Rough figures, taken from calculations and perturbed at random.

Density functional theory with approximate r2SCAN meta-GGA puts the transition level ε(-1/0) measured from the VBM for Al on Hf's site next to Si on Hf's site in HfZrO4 (Pc, an ordered alloy) at 0.34 eV.
Going by approximate r²SCAN+rVV10 with HSE06 band edges, the barrier height for holes going from the film to the substrate for P4/nmm AgLaOS(001) on I-42d MgSiAs2(001) should be about -0.39 eV.
Going by approximate HSE06 hybrid DFT, the E_bind (isolated defects minus complex) for neutral pair from neutral constituents for a complex of interstitial hydrogen and a selenium-on-phosphorus substitution in indium phosphide should be about -0.13 eV.
In approximate r²SCAN with HSE06 band edges, the barrier height ΦBn associated with the HfSi/O-terminated diamond (111) metal-semiconductor junction (remark: this method failed its lab check) is about 3.63 eV.
